AuIn2 (111) contact to 1L HfSe2 by ML-r2SCAN+rVV10 => unrelaxed work of separation W_sep 0.5 J/m2
amorphous As6Si6S72Te16 by ML-r2SCAN+D3 (remark: a learned potential made the glass) => ΔE_form -0.1 eV atom⁻¹
Cs3(CO3)F (R-3c) by ML-r2SCAN => ε(0) 8
Cs6Ag3Ta2SbTe12 (Fddd), (103) surface, from the bulk band edges by ML-r2SCAN => ionization potential (IP) 4.3 eV
ErFe3Ge2 (P63/mmc) by ML-r2SCAN => intraband plasma frequency 4.1 eV
Y4Hf5ScAgPd2 (P4/mmm), (001)-oriented surface by ML-r2SCAN => E_vac − E_F 3.4 eV
Fr2Ca2Hf2Se3O16 (P1) by ML-r2SCAN => effective mass (holes) 10 m₀
InAs/In0.5Al0.5As0.75Sb0.25, (001) orientation, at the in-plane lattice constant of InP by ML-HSE06 + SOC (remark: this method failed a lab check) => conduction band discontinuity ΔE_c (positive if higher in the second layer) 0.8 eV
Ca7Bi2SiO6 (Ccce) by ML-r2SCAN => electron band mass 0.7 m₀
NiAuTi (Cm) by ML-r2SCAN => shear modulus of elasticity 58 GPa
a-Al0.48Y0.24Si0.16Sr0.12O1.52 by ML-r2SCAN (remark: a learned potential made the glass) => ΔE_form -3.3 eV atom⁻¹
amorphous Si65Ti35 oxynitride with 7% N by ML-r2SCAN (remark: a learned potential made the glass) => estimated E_gap (incl. tail states) 2.7 eV
NbTa gate electrode on amorphous Al2O3, with 7 interfacial O atoms per nm² by ML-r2SCAN (remark: a learned potential made the glass) => unrelaxed work of separation 2.1 J/m2
film of ScPt (111) on TiO2 (110) [P42/mnm] by ML-r2SCAN+rVV10 with HSE06 band edges (remark: this method failed a lab check) => n-type Schottky barrier 0.4 eV
a-Si0.78Mg0.16Ge0.06O1.84 by ML-r2SCAN+rVV10 (remark: a learned potential made the glass) => mass per unit volume 2.5 g/cm3
Cd2SO4 (C2/c), at 300 K by ML-r2SCAN => lattice thermal conductivity without isotope scattering 1.1 W/(m K)
Ra4Zr15Bi3Ru2 (Cmmm) by ML-r2SCAN+rVV10 => estimated E_g 0.0 eV
CeMgTeO6 (P-31c) by ML-HSE06 => estimated E_g 3.5 eV
amorphous Si65W35 oxide by ML-r2SCAN+rVV10 (remark: a learned potential made the glass) => Young modulus 47 GPa
Cs2Sc2CdAs2O10 (P1) by ML-r2SCAN+rVV10 => bulk modulus 54 GPa
Sc2Ga2Te4SeS (C2/m), single Te ↔ Sc site swap, charge: 0 by ML-r2SCAN+rVV10 => formation energy of a close antisite pair 3.4 eV
RuIrSn6 (C2221) by ML-r2SCAN => intraband plasma frequency 2.7 eV
LaAl (Pm-3m) by ML-r2SCAN, quasi-harmonic to first order => direction-averaged linear expansion coefficient α_L(300 K) computed with the r2SCAN functional 13 10⁻⁶/K
Y2N3 (C2/m), O on N's site, in the growth that favours it most by ML-r2SCAN with HSE06 band edges (remark: further charges may be stable) => energy of defect formation with the Fermi level at the gap centre 0.5 eV